# Output of a DFT surrogate for possibly hypothetical materials (not calculations)

Ca<sub>2</sub>Sc<sub>2</sub>Si<sub>4</sub>P<sub>2</sub>Au<sub>9</sub> (P-6) was studied in ML-DFT-r2SCAN, where its worst-axis ρ<sub>0λ</sub> equals 56 ×10⁻¹⁶ Ω m².
CaRu2CP (Cmcm) was studied in ML-DFT-r2SCAN, where its worst-axis ρ<sub>0λ</sub> equals 25.4 ×10⁻¹⁶ Ω m².
CoMnP (Pnma) was studied in ML-DFT-r2SCAN, where its worst-axis ρ<sub>0λ</sub> equals 44.6 ×10⁻¹⁶ Ω m².
Within ML-r2SCAN+rVV10, La<sub>4</sub>NiPdTe<sub>2</sub> (P2/m) is found to have a worst-axis ρ<sub>0λ</sub> of 35.1 ×10⁻¹⁶ Ω m².
Within ML-DFT-r2SCAN, Ti3V3Ga2 (Pmm2) is found to have a worst-axis ρ<sub>0λ</sub> of 29.4 ×10⁻¹⁶ Ω m².
Within ML-DFT-r2SCAN, NiPd2 (I4/mmm) is found to have a worst-axis ρ<sub>0λ</sub> of 9.0 ×10⁻¹⁶ Ω m².
La<sub>4</sub>MgN<sub>2</sub> (Cmcm) was studied in ML-DFT-r2SCAN, where its worst-axis ρ<sub>0λ</sub> equals 40.0 ×10⁻¹⁶ Ω m².
Within ML-DFT-r2SCAN, Sr<sub>2</sub>Mg<sub>3</sub>Ag<sub>13</sub>Sn<sub>4</sub> (P-1) is found to have a worst-axis ρ<sub>0λ</sub> of 27.9 ×10⁻¹⁶ Ω m².